Properties predicted by machine learning for real and hypothetical materials

ML-r2SCAN+rVV10 predicts that the Cs4Rb4SiSnSe8(210) surface in P2_12_12_1 has a γ_surf of 0.3 J/m2.
ML-r2SCAN predicts that amorphous Si63Ta37 oxynitride with 40% N (remark: a learned potential made the glass) has an energy of formation of -2.1 eV per atom.
ML-r2SCAN with HSE06 band edges gives the O self-interstitial (O_i) in InZn2SbO6 in R3 (remark: further charges may be stable) a (+/0) donor level above the valence band of 1.1 eV.
ML-PBEsol+U predicts that Ag2TiF8 in C2/m has an ε(0) of 11.
ML-r2SCAN with HSE06 band edges gives Li on Ca's site in SrCaO2 in I41/amd (remark: further charges may be stable) a (0/−) acceptor level above the valence band of 0.9 eV.
ML-r2SCAN with HSE06 band edges gives N substituting for O (N_O) in V2Li5Na10SbO15 in P1 (remark: further charges may be stable) a (+/0) donor level above the valence band of 0.9 eV.
ML-r2SCAN with HSE06 band edges predicts that Ni2B/3C-SiC(100) (remark: this method failed a lab check) has a Φ_Bn of 0.6 eV.
ML-r2SCAN predicts that GaInNb6 in R-3 has an electrical resistivity at 300 K of 108 uOhm cm.
ML-r2SCAN predicts that Mo and Mn on each other's sites in MoMnAs2 in P21/m (charge: 0) has an energy cost of swapping two nearby atoms of 1.2 eV.
ML-r2SCAN, quasi-harmonic to first order predicts that WCo2 in P63/mmc has an average linear CTE at room temperature (r2SCAN) of 8 ppm/K.
ML-r2SCAN predicts that AuPd2Ti in Pmmn has a free-carrier plasma frequency of 4.0 eV.
ML-r2SCAN, without spin-orbit coupling, over all directions predicts that Li2BaSiTe2S8 in P2_1/c has an electron band mass of 1.3 m₀.
ML-r2SCAN+rVV10 gives La4Ba3O in P2_1/c a bulk modulus K of 18 GPa.
ML-r2SCAN+rVV10 gives amorphous C61La34N5 (ρ = 2.334 g/cm³) (remark: a learned potential made the glass) a formation energy E_f of -0.3 eV per atom.
ML-HSE06, on the structure from r2SCAN+U gives WNiSr2O6 in Fm-3m a high-frequency dielectric constant of 4.3.
ML-r2SCAN+rVV10 gives the SnGaInTe(110) surface in Pmma a γ_surf of 0.5 J/m2.